formula & method & remark & Young modulus [GPa] \\
\hline
amorphous W46Mo29Ni25 & ML-r2SCAN meta-GGA & a learned potential made the glass; the modulus is about 15% above a fully relaxed glass's & 193 \\
amorphous Hf38Nb25Mo25Si12 oxide & ML-r2SCAN+rVV10 & a learned potential made the glass & 76 \\
a-Ge$_{0.45}$Te$_{0.29}$As$_{0.26}$ & ML-r2SCAN+rVV10 & a learned potential made the glass & 37 \\
a-Ga$_{0.47}$Ge$_{0.35}$Sn$_{0.18}$O$_{x}$ & ML-r2SCAN+rVV10 & a learned potential made the glass & 99 \\
amorphous Ta82Hf16Al2 oxide & ML-r2SCAN+rVV10 & a learned potential made the glass & 98 \\
a-S$_{0.5}$Si$_{0.34}$Sn$_{0.16}$ & ML-r2SCAN+rVV10 & a learned potential made the glass & 27 \\
amorphous Sb22Se58La20 & ML-r2SCAN+rVV10 & a learned potential made the glass & 30 \\
a-Si$_{0.66}$Al$_{0.13}$Zn$_{0.12}$Ge$_{0.09}$O$_{x}$ & ML-r2SCAN+rVV10 & a learned potential made the glass & 66 \\
Cu$_{0.81}$P$_{0.09}$Ta$_{0.06}$Al$_{0.04}$ metallic glass & ML-r2SCAN meta-GGA & a learned potential made the glass; the modulus is about 15% above a fully relaxed glass's & 97 \\
amorphous Ge30Ta20Te28Se22 & ML-r2SCAN+rVV10 & a learned potential made the glass & 37 \\
amorphous silicon boron tellurium yttrium oxynitride (Si$_{0.68}$B$_{0.15}$Te$_{0.14}$Y$_{0.03}$O$_{1.163}$N$_{0.498}$) & ML-r2SCAN+rVV10 & a learned potential made the glass & 88 \\
a-Sb$_{0.56}$Se$_{0.29}$Ge$_{0.15}$ & ML-r2SCAN+rVV10 & a learned potential made the glass & 30 \\
a-Se$_{0.7}$Sb$_{0.22}$Ag$_{0.04}$Ge$_{0.04}$ & ML-r2SCAN+rVV10 & a learned potential made the glass & 19 \\
a-Sc$_{0.59}$Ta$_{0.41}$O$_{x}$ & ML-r2SCAN+rVV10 & a learned potential made the glass & 121 \\
a-Hf$_{0.5}$Ba$_{0.33}$P$_{0.17}$O$_{x}$ & ML-r2SCAN+rVV10 & a learned potential made the glass & 68 \\
a-AlLaO$_{x}$ (Al:La = 82:18) & ML-r2SCAN+rVV10 & a learned potential made the glass & 125 \\
a-Nb$_{0.49}$Bi$_{0.23}$Ge$_{0.15}$Si$_{0.13}$O$_{x}$ & ML-r2SCAN+rVV10 & a learned potential made the glass & 60 \\
Fe$_{0.59}$Co$_{0.3}$Cr$_{0.06}$Ta$_{0.05}$ metallic glass & ML-r2SCAN meta-GGA & a learned potential made the glass; the modulus is about 15% above a fully relaxed glass's & 155 \\
a-Se$_{0.44}$S$_{0.33}$As$_{0.18}$Si$_{0.05}$ & ML-r2SCAN+rVV10 & a learned potential made the glass & 12 \\
a-Te$_{0.92}$Ge$_{0.08}$ & ML-r2SCAN+rVV10 & a learned potential made the glass & 19 \\
amorphous N94B3Si3 at 3.424 g/cm³ & ML-r2SCAN+rVV10 & a learned potential made the glass & 490 \\
amorphous Si76Al21Y3 oxynitride with 46% N & ML-r2SCAN+rVV10 & a learned potential made the glass & 161 \\
amorphous Sn83Lu17 oxide & ML-r2SCAN+rVV10 & a learned potential made the glass & 126 \\
Co$_{0.82}$B$_{0.11}$Ge$_{0.07}$ metallic glass & ML-r2SCAN meta-GGA & a learned potential made the glass; the modulus is about 15% above a fully relaxed glass's & 154 \\